Q: What does ML-r²SCAN give for Se0.46S0.32As0.22 glass (remark: a learned potential made the glass)?
A: The static relative permittivity εr is 8.2.

Task: estimate the ML-r²SCAN result for amorphous Si66Co25Zr9 oxide (remark: a learned potential made the glass).
Answer: static relative permittivity εr 5.80

Task: estimate the ML-r²SCAN result for hafnium aluminum oxynitride glass (Hf0.88Al0.12O1.743N0.131) (remark: a learned potential made the glass).
Answer: static relative permittivity εr 18.9

Task: estimate the ML-r²SCAN result for Te0.43Sn0.29Si0.28Ox glass (remark: a learned potential made the glass).
Answer: static relative permittivity εr 11.9

Q: What does ML-r²SCAN give for amorphous B55Si45 oxynitride with 25% N (remark: a learned potential made the glass)?
A: The static relative permittivity εr is 4.19.

Task: estimate the ML-r²SCAN result for Ga0.4Se0.32Te0.28 glass (remark: a learned potential made the glass).
Answer: static relative permittivity εr 13.9

Q: What does ML-r²SCAN give for silicon boron lanthanum oxynitride glass (Si0.54B0.24La0.22O1.446N0.216) (remark: a learned potential made the glass)?
A: The static relative permittivity εr is 8.6.

Task: estimate the ML-r²SCAN result for amorphous P69As21Ga10 oxide (remark: a learned potential made the glass).
Answer: static relative permittivity εr 6.03

Q: What does ML-r²SCAN give for amorphous Sn63Si37 oxide (remark: a learned potential made the glass)?
A: The static relative permittivity εr is 9.9.

Task: estimate the ML-r²SCAN result for germanium lanthanum calcium oxynitride glass (Ge0.67La0.18Ca0.15O0.573N0.791) (remark: a learned potential made the glass).
Answer: static relative permittivity εr 14.8

Q: What does ML-r²SCAN give for Si0.71Ta0.17Zr0.06Zn0.06O2.02 glass (remark: a learned potential made the glass)?
A: The static relative permittivity εr is 6.08.

Task: estimate the ML-r²SCAN result for gallium indium oxide glass (In/(Ga+In) = 0.41) (remark: a learned potential made the glass).
Answer: static relative permittivity εr 13.5

Task: estimate the ML-r²SCAN result for amorphous N95Ge5 oxide (remark: a learned potential made the glass).
Answer: static relative permittivity εr 7.07

Q: What does ML-r²SCAN give for As0.5Se0.45In0.05 glass (remark: a learned potential made the glass)?
A: The static relative permittivity εr is 13.7.

Task: estimate the ML-r²SCAN result for Zr0.9Y0.1O1.95 glass (remark: a learned potential made the glass).
Answer: static relative permittivity εr 23.7

Q: What does ML-r²SCAN give for gallium barium silicon oxynitride glass (Ga0.57Ba0.38Si0.05O1.004N0.22) (remark: a learned potential made the glass)?
A: The static relative permittivity εr is 13.6.

Q: What does ML-r²SCAN give for amorphous Sn42Sb35Zn15Ag8 oxide (remark: a learned potential made the glass)?
A: The static relative permittivity εr is 14.9.

Task: estimate the ML-r²SCAN result for Hf0.72Ti0.21Si0.07Ox glass (remark: a learned potential made the glass).
Answer: static relative permittivity εr 19.2

Task: estimate the ML-r²SCAN result for lanthanum scandium oxynitride glass (La0.94Sc0.06O1.11N0.26) (remark: a learned potential made the glass).
Answer: static relative permittivity εr 27.3

Q: What does ML-r²SCAN give for amorphous Sb52In21Zn14Ga13 oxide (remark: a learned potential made the glass)?
A: The static relative permittivity εr is 14.5.

Task: estimate the ML-r²SCAN result for Y0.87Mg0.07Te0.06O1.49 glass (remark: a learned potential made the glass).
Answer: static relative permittivity εr 18.3

Q: What does ML-r²SCAN give for Ti0.43Al0.33Ta0.24O1.96 glass (remark: a learned potential made the glass)?
A: The static relative permittivity εr is 18.1.

Q: What does ML-r²SCAN give for Si0.53B0.35Nb0.12O1.89 glass (remark: a learned potential made the glass)?
A: The static relative permittivity εr is 4.56.

Q: What does ML-r²SCAN give for amorphous B47O39Ti14 at 1.966 g/cm³ (remark: a learned potential made the glass)?
A: The static relative permittivity εr is 10.8.

Q: What does ML-r²SCAN give for amorphous Mg87La13 oxynitride with 40% N (remark: a learned potential made the glass)?
A: The static relative permittivity εr is 14.4.

Task: estimate the ML-r²SCAN result for amorphous C59Hf27Si14 oxide (remark: a learned potential made the glass).
Answer: static relative permittivity εr 6.87

Q: What does ML-r²SCAN give for Zr0.88Hf0.07Ti0.05Ox glass (remark: a learned potential made the glass)?
A: The static relative permittivity εr is 24.0.

Task: estimate the ML-r²SCAN result for amorphous Cu55Y45 oxide (remark: a learned potential made the glass).
Answer: static relative permittivity εr 16.6

Q: What does ML-r²SCAN give for Zr0.76Ti0.24Ox glass (remark: a learned potential made the glass)?
A: The static relative permittivity εr is 25.1.

Task: estimate the ML-r²SCAN result for amorphous Sn64Si24B12 oxide (remark: a learned potential made the glass).
Answer: static relative permittivity εr 10.5

Task: estimate the ML-r²SCAN result for S0.74Ga0.13Si0.13 glass (remark: a learned potential made the glass).
Answer: static relative permittivity εr 6.25

Q: What does ML-r²SCAN give for Zn0.44In0.32W0.14Ga0.1O1.49 glass (remark: a learned potential made the glass)?
A: The static relative permittivity εr is 15.4.